ML-r2SCAN+rVV10 predicts that Pm-3m KMgF3(100)/Fdd2 Ba3P4(110) has an interface dipole potential of -0.05 eV.
ML-r2SCAN+rVV10 gives Fm-3m KBr(100)/Pnnm FeP2(001) an interface dipole potential of -1.40 eV.